Q: What does ML-DFT-r2SCAN give for Al7Ag5 (Pmm2)?
A: The formation energy is 0.0 eV/atom.

Task: estimate the ML-DFT-r2SCAN result for Ga5MgO8 (P4/mbm).
Answer: formation energy -2.0 eV/atom

Task: estimate the ML-r²SCAN+rVV10 result for KCs2SbSe4 (I-42m).
Answer: hole mass 2.3 m_e

Q: What does ML-DFT-r2SCAN give for Sr3Pb on an a-ZrO2 substrate (remark: a learned potential made the glass)?
A: The unrelaxed work of separation is 2.8 J/m².

Task: estimate the ML-r²SCAN with HSE06 band edges result for S on Sb's site in MgSb2S4 (R-3m) (remark: further charges may be stable).
Answer: transition level above valence band (0/-1) 0.2 eV

Task: estimate the ML-DFT-r2SCAN result for the Zn/β-Ga2O3(100) contact.
Answer: interface energy 0.9 J/m²

Q: What does ML-DFT-HSE06 give for Sn7Pb3O20 (Cmmm)?
A: The predicted band gap is 1.7 eV.

Q: What does ML-r²SCAN+rVV10 with HSE06 band edges give for monoclinic Ta2O5(110) contacted by B1 HoAs(100) (remark: this method failed a lab check; 4f levels left out)?
A: The electron barrier is 1.0 eV.

Q: What does ML-HSE06 + SOC give for the junction between GaP0.5As0.5 and In0.1875Al0.3125Ga0.5As, coherently strained to (001)-oriented GaP0.9375Sb0.0625 (remark: this method failed a lab check)?
A: The hole barrier from the first layer into the second is -0.2 eV.

Q: What does ML-r²SCAN+rVV10 give for Ir(001) on Si-ended Mo3Si(110) (A15 structure) (remark: this method failed a lab check)?
A: The work of separation is 5.2 J/m².

Task: estimate the ML-HSE06 + SOC result for the junction between In0.625Ga0.375As0.4375P0.5625 and InAs, coherently strained to (001)-oriented InP (remark: this method failed a lab check).
Answer: electron barrier from the first layer into the second -0.4 eV

Q: What does ML-DFT-r2SCAN give for amorphous Si60Al25Sc10Y5 oxynitride with 31% N (remark: a learned potential made the glass)?
A: The formation energy is -2.4 eV/atom.